Estimated by a model fitted to DFT

formula	functional	remark	result
Im-3m W(100) on P4/nmm SnO(001)	estimated r2SCAN+rVV10	this method failed a lab check: work of separation	work of separation (WoS) 1.56 J/m2
P63/mmc Ta4AlC3(0001) on Fd-3m YRh2(100)	estimated r2SCAN+rVV10	-	work of separation (WoS) 4.34 J/m2
P-3m1 Sb2Te(0001) on Fddd BaAu2P4(111)	estimated r2SCAN+rVV10	this method failed a lab check: work of separation	work of separation (WoS) 0.75 J/m2
YMg(111) (Pm3̄m) deposited on LiBr(100) (Fm3̄m)	estimated r2SCAN+rVV10	this method failed a lab check: work of separation	work of separation (WoS) 0.47 J/m2
Ta₂C(011̄1) (P3̄m1) deposited on ZrIr₃(110) (Pm3̄m)	estimated r2SCAN+rVV10	-	work of separation (WoS) 5.59 J/m2
Cu₂SnTe₃(101) (Imm2) deposited on Ti₄O₅(101) (I4/m)	estimated r2SCAN+rVV10	-	work of separation (WoS) 2.14 J/m2
TaB(001) (Cmcm) deposited on PtSi(100) (Pnma)	estimated r2SCAN+rVV10	-	work of separation (WoS) 3.94 J/m2
SrMg(111) (Pm3̄m) deposited on V(110) (Im3̄m)	estimated r2SCAN+rVV10	-	work of separation (WoS) 2.2 J/m2
P63/mmc Ta4AlC3(0001) on Fm-3m Th(110)	estimated r2SCAN+rVV10	-	work of separation (WoS) 3.22 J/m2
P63/mcm Ti5Si3(10-11) on P63/mmc MnTe(0001)	estimated r2SCAN+rVV10	this method failed a lab check: work of separation	work of separation (WoS) 1.69 J/m2
NiAs(101̄1) (P6₃/mmc) deposited on CaTi₂O₄(010) (Cmcm)	estimated r2SCAN+rVV10	-	work of separation (WoS) 2.11 J/m2
Fm-3m LiI(110) on Fm-3m SnF3(110)	estimated r2SCAN+rVV10	-	work of separation (WoS) 0.34 J/m2
RhSi(100) (P2₁3) deposited on Cu(100) (Fm3̄m)	estimated r2SCAN+rVV10	-	work of separation (WoS) 2.92 J/m2
V₂GaC(101̄0) (P6₃/mmc) deposited on Sb(0001) (R3̄m)	estimated r2SCAN+rVV10	-	work of separation (WoS) 0.74 J/m2
Pt(110) (Fm3̄m) deposited on SrHg(110) (Pm3̄m)	estimated r2SCAN+rVV10	-	work of separation (WoS) 3.56 J/m2
Ni₂B(110) (I4/mcm) deposited on Sr(101̄0) (P6₃/mmc)	estimated r2SCAN+rVV10	-	work of separation (WoS) 3.05 J/m2
Pnma ZrPtGe(001) on Cmcm VB(111)	estimated r2SCAN+rVV10	-	work of separation (WoS) 3.49 J/m2
Ru(0001) (P6₃/mmc) deposited on LiZnN(110) (F4̄3m)	estimated r2SCAN+rVV10	this method failed a lab check: work of separation	work of separation (WoS) 2.57 J/m2
ScVO₄(100) (I4₁/amd) deposited on HfSiO₄(100) (I4₁/amd)	estimated r2SCAN+rVV10	-	work of separation (WoS) 2.09 J/m2
Y₂C₃(100) (I4̄3d) deposited on ZrTe₃(001) (P2₁/m)	estimated r2SCAN+rVV10	-	work of separation (WoS) 1.43 J/m2
ZnAl₂Te₄(100) (I4̄) deposited on Nb₂Se₉(010) (P1̄)	estimated r2SCAN+rVV10	-	work of separation (WoS) 0.35 J/m2
I41/amd MoB(001) on Fm-3m TaC(100)	estimated r2SCAN+rVV10	-	work of separation (WoS) 4.16 J/m2
TiB(101) (Pnma) deposited on ScS(100) (Fm3̄m)	estimated r2SCAN+rVV10	-	work of separation (WoS) 2.41 J/m2
V₂GaC(0001) (P6₃/mmc) deposited on Mo₃Ge(100) (Pm3̄n)	estimated r2SCAN+rVV10	-	work of separation (WoS) 4.94 J/m2
TiSe(101̄0) (P6₃/mmc) deposited on MgBr₂(0001) (P3̄m1)	estimated r2SCAN+rVV10	this method failed a lab check: work of separation	work of separation (WoS) 0.18 J/m2
TmIn₃(100) (Pm3̄m) deposited on NbAs(001) (I4₁md)	estimated r2SCAN+rVV10	-	work of separation (WoS) 3.14 J/m2
TaN(112̄0) (P6̄m2) deposited on AgTaF₆(001) (P4₂/mcm)	estimated r2SCAN+rVV10	this method failed a lab check: work of separation	work of separation (WoS) 1.56 J/m2
Pnma IrGe(011) on P42/mnm IrO2(101)	estimated r2SCAN+rVV10	-	work of separation (WoS) 1.76 J/m2
Co(0001) (P6₃/mmc) deposited on Gd₃BiO₃(001) (C2/m)	estimated r2SCAN+rVV10	this method failed a lab check: work of separation	work of separation (WoS) 1.6 J/m2
Al(100) (Fm3̄m) deposited on MnTe(101̄0) (P6₃/mmc)	estimated r2SCAN+rVV10	this method failed a lab check: work of separation	work of separation (WoS) 0.63 J/m2
Tl(0001)/Ca-terminated CaZrO₃(010) (orthorhombic perovskite type)	estimated r2SCAN+rVV10	this method failed a lab check: a work of adhesion's change between two substrates	interfacial cleavage energy 0.57 J/m2
R-3m LiCoO2(10-14) on F-43m GaAs(110)	estimated r2SCAN+rVV10	-	work of separation (WoS) 0.99 J/m2